Output of a DFT surrogate for possibly hypothetical materials (not calculations):

[ML-r²SCAN+rVV10 with HSE06 band edges] cubic ThNiSn (110)/cubic Ba2MgWO6 (110) heterojunction: ΔE_v (ThNiSn relative to Ba2MgWO6) = 3.7 eV
[ML-DFT (LDA)] SC (I41md, #109), (001) face: γ_surf = 0.1 J/m^2
[ML-r²SCAN+rVV10 with HSE06 band edges] cubic AuZn (110)/SiO2 (101) (P41212) (remark: this method failed a lab check): n-type barrier height = 3.3 eV
[ML-r²SCAN+U] Ca2AcIrO6 (C2/m, #12): m_h* = 5 m0
[ML-DFT (r2SCAN)] BeB7P8 (F-43m, #216), (110) face: WF = 5.4 eV
[ML-DFT (r2SCAN)] Lu2SbInO6 (Fm-3m, #225), (311) face: γ_surf = 0.4 J/m^2
[ML-DFT (r2SCAN)] amorphous Si64Y36 oxynitride with 29% N (remark: a learned potential made the glass): predicted E_gap (incl. tail states) = 3.7 eV
[ML-r²SCAN+U] CuMg14MnO16 (Pmmm): modulus of rigidity (G) = 116 GPa